Provenance: each value below was estimated by a machine-learned model emulating the named method, and none was calculated or measured. Some random noise has been added.

The ML-predicted HSE06 result for the pair binding energy of the Cr_i defect paired with substitutional Zn on the Ga site at nearest-neighbour distance in GaN (P63mc) (remark: all defects neutral) is about 3.46 eV.
ML-predicted HSE06 | substitutional Co on the Zn site and the Pd-on-Zn substitution on neighbouring sites in ZnTe | pair binding energy (energy of the isolated neutral defects minus that of the neutral pair) | about 0.66 eV
What does ML-predicted HSE06 give for the pair stabilization energy (energy saved by combining two neutral defects into a neutral complex) of the first-neighbour pair formed by a single Te atom replacing P and Si at a site normally held by P in zinc-blende InP? 1.72 eV.
In this work, the binding energy (drop in energy from two distant neutral defects to one neutral pair) for the first-neighbour pair formed by Bi at a site normally held by O and a single Cl interstitial in β-Ga2O3 at the ML-predicted HSE06 level is 0.71 eV.
Going by ML-predicted HSE06, the neutral-state binding energy for a defect pair in bulk 2H-WSe2 with substitutional Cl on the Se site next to Zn at an interstitial site should be about 0.55 eV.
Going by ML-predicted HSE06, the defect-pair binding energy (all species neutral, positive for attraction) for the first-neighbour pair formed by Si occupying one Be site and one Cl atom in an interstitial position in BeO should be 4.8 eV.
What does ML-predicted HSE06 give for the pair binding energy (energy of the isolated neutral defects minus that of the neutral pair) of the nearest-neighbour configuration of P substituting for Zr and a single Zr interstitial in ZrO2 (P21/c)? 3.8 eV.
The predicted binding energy (separated minus paired, all defects neutral) for As at a site normally held by Sc immediately neighbouring a single Ti atom replacing Sc in Sc2O3 (Ia-3), using ML-predicted HSE06, is 1.26 eV.
For reference, the ML-predicted HSE06 binding energy (cost of moving the two defects far apart, all species neutral) for a defect pair in monolayer MoTe2 with an added Al atom on top of the layer next to an extra Zr atom on the monolayer is 2.4 eV.
Using ML-predicted HSE06, we find that the neutral binding energy (referenced to the two isolated neutral defects, positive if pairing is favoured) for a complex of the H interstitial and Sb occupying one O site at nearest-neighbour separation in wurtzite ZnO is 1.3 eV.
What does ML-predicted HSE06 give for the pairing energy (isolated neutral defects minus neutral pair, positive if bound) of an interstitial Fe atom directly beside a single Ni interstitial in bulk 2H-MoS2? 0.5 eV.
ML-predicted HSE06 puts the pairwise binding energy for a single O atom replacing F as a nearest neighbour of interstitial vanadium in fluorite CaF2 (remark: all defects neutral) at 6.5 eV.
For bulk 2H-WS2 containing Fe at a site normally held by W and Bi occupying one S site as nearest neighbours, the binding energy (energy released when two neutral defects form a neutral pair) at the ML-predicted HSE06 level of theory is 0.81 eV.
If you need the complex binding energy (sum of the two neutral formation energies minus that of the neutral pair) for the Ag interstitial and one F atom in place of a host S atom side by side in zinc-blende ZnS, ML-predicted HSE06 gives 0.8 eV.
